Output of a DFT surrogate

We ran ML-r2SCAN+rVV10 with HSE06 band edges on monolayer SnO on TaN(100) (remark: this method failed a lab check) and found that its electron barrier is 1.52 eV.